Surrogate-model predictions

Q: What does estimated r2SCAN+rVV10 give for an AgLaOS(001) [P4/nmm]/ScPdSb(100) [F-43m] junction?
A: The work of separation (WoS) is 1.63 J/m².

Q: What does estimated r2SCAN+rVV10 give for a MgBe$_{2}$N$_{2}$(0001) [P-3m1]/Li$_{2}$PdO$_{2}$(011) [Immm] junction?
A: The work of separation (WoS) is 0.97 J/m².

Task: estimate the estimated r2SCAN+rVV10 result for P4/mmm CuAu(110) on P42/nmc Nb4O5(101).
Answer: work of separation (WoS) 2.21 J/m²

Task: estimate the estimated r2SCAN+rVV10 result for a Co(100) [Fm-3m]/Mo$_{2}$B(211) [I4/mcm] junction.
Answer: work of separation (WoS) 4.67 J/m²

Q: What does estimated r2SCAN+rVV10 give for a PtCoO$_{2}$(0001) [R-3m]/RbF(100) [Fm-3m] junction (remark: this method failed a lab check: work of separation)?
A: The work of separation (WoS) is 0.83 J/m².

Q: What does estimated r2SCAN+rVV10 give for a Nb$_{3}$Sn(111) [Pm-3n]/NdPt$_{2}$(100) [Fd-3m] junction?
A: The work of separation (WoS) is 3.71 J/m².

Q: What does estimated r2SCAN+rVV10 give for P21/c Ba3P14(010) on F-43m InSb(100)?
A: The work of separation (WoS) is 0.73 J/m².

Q: What does estimated r2SCAN+rVV10 give for a SnSe$_{2}$(0001) [P-3m1]/YOF(01-12) [R-3m] junction?
A: The work of separation (WoS) is 0.43 J/m².

Task: estimate the estimated r2SCAN+rVV10 result for a CdTe(110) [F-43m]/RbAu(110) [Pm-3m] junction.
Answer: work of separation (WoS) 0.55 J/m²

Task: estimate the estimated r2SCAN+rVV10 result for a ThN(100) [Fm-3m]/BaGeF$_{6}$(10-10) [R-3m] junction (remark: this method failed a lab check: work of separation).
Answer: work of separation (WoS) 1.3 J/m²

Task: estimate the estimated r2SCAN+rVV10 result for a NbP(001) [I4$_{1}$md]/Bi$_{2}$GeO$_{5}$(100) [Cmc2$_{1}$] junction (remark: this method failed a lab check: work of separation).
Answer: work of separation (WoS) 3.17 J/m²

Q: What does estimated r2SCAN+rVV10 give for a ThO$_{2}$(111) [Fm-3m]/SrO(100) [Fm-3m] junction?
A: The work of separation (WoS) is 0.41 J/m².

Q: What does estimated r2SCAN+rVV10 give for Zn(0001) on top of spinel-structured MgAl$_{2}$O$_{4}$(001) (remark: this method failed a lab check: a work of adhesion's change between two substrates)?
A: The interfacial cleavage energy is 0.43 J/m².

Q: What does estimated r2SCAN+rVV10 give for P4/mmm NbIr(101) on Pnma ScAlO3(100) (remark: this method failed a lab check: work of separation)?
A: The work of separation (WoS) is 2.31 J/m².

Q: What does estimated r2SCAN+rVV10 give for a ZrN(100) [Fm-3m]/CdF$_{2}$(110) [Fm-3m] junction (remark: this method failed a lab check: work of separation)?
A: The work of separation (WoS) is 2.23 J/m².

Q: What does estimated r2SCAN+rVV10 give for Fm-3m TaC(100) on Imma SiB3(100) (remark: this method failed a lab check: work of separation)?
A: The work of separation (WoS) is 2.97 J/m².

Q: What does estimated r2SCAN+rVV10 give for a La(0001) [P6$_{3}$/mmc]/LiC(011) [Immm] junction (remark: this method failed a lab check: work of separation)?
A: The work of separation (WoS) is 1.11 J/m².

Task: estimate the estimated r2SCAN+rVV10 result for a Ba$_{5}$Nb$_{4}$O$_{15}$(0001) [P-3m1]/MgCl$_{2}$(0001) [P-3m1] junction.
Answer: work of separation (WoS) 0.28 J/m²

Q: What does estimated r2SCAN+rVV10 give for a SrF$_{2}$(110) [Fm-3m]/Si$_{3}$Ge(110) [P-4m2] [diamond structure (100)] junction?
A: The work of separation (WoS) is 0.72 J/m².

Task: estimate the estimated r2SCAN+rVV10 result for a Mo$_{2}$B(101) [I4/mcm]/LiI(110) [Fm-3m] junction (remark: this method failed a lab check: work of separation).
Answer: work of separation (WoS) 1.01 J/m²

Task: estimate the estimated r2SCAN+rVV10 result for a PdSi(111) [Pnma]/RbDyO$_{2}$(10-11) [R-3m] junction (remark: this method failed a lab check: work of separation).
Answer: work of separation (WoS) 1.57 J/m²

Q: What does estimated r2SCAN+rVV10 give for Fm-3m PbS(100) on Fm-3m BaF2(110)?
A: The work of separation (WoS) is 0.54 J/m².

Q: What does estimated r2SCAN+rVV10 give for a BaTiF$_{6}$(10-10) [R-3m]/Sr$_{3}$SiO(010) [Pnma] junction?
A: The work of separation (WoS) is 1.42 J/m².

Q: What does estimated r2SCAN+rVV10 give for an YPt$_{3}$(111) [Pm-3m]/BaBr$_{2}$(001) [Pnma] junction (remark: this method failed a lab check: work of separation)?
A: The work of separation (WoS) is 0.83 J/m².

Q: What does estimated r2SCAN+rVV10 give for a TiW(110) [Fd-3m] [bcc (110)]/InTe(110) [Fm-3m] junction?
A: The work of separation (WoS) is 2.57 J/m².

Task: estimate the estimated r2SCAN+rVV10 result for Na(110) on top of rhombohedral trifluoride-structured AlF$_{3}$(01−12) (remark: this method failed a lab check: a work of adhesion's change between two substrates).
Answer: interfacial cleavage energy 0.73 J/m²

Task: estimate the estimated r2SCAN+rVV10 result for Y(0001) on BN(110) (zinc blende structure) (remark: this method failed its lab check).
Answer: interfacial cleavage energy 2.1 J/m²

Q: What does estimated r2SCAN+rVV10 give for a Li(100) [Im-3m]/BP(110) [F-43m] junction (remark: this method failed a lab check: work of separation)?
A: The work of separation (WoS) is 2.27 J/m².

Task: estimate the estimated r2SCAN+rVV10 result for a WN(10-10) [P-6m2]/Ni$_{2}$B(211) [I4/mcm] junction.
Answer: work of separation (WoS) 2.15 J/m²

Q: What does estimated r2SCAN+rVV10 give for a CoPt(001) [P4/mmm]/Sc$_{2}$C(0001) [P-3m1] junction?
A: The work of separation (WoS) is 3.96 J/m².

Task: estimate the estimated r2SCAN+rVV10 result for a Nb$_{2}$C(100) [Pnma]/SrSi$_{6}$N$_{8}$(100) [Imm2] junction (remark: this method failed a lab check: work of separation).
Answer: work of separation (WoS) 3.75 J/m²

Q: What does estimated r2SCAN+rVV10 give for Ba(110) on top of rock salt-structured HfN(001) (remark: this method has passed no lab check, and failed one on pairs that react)?
A: The interfacial cleavage energy is 1.05 J/m².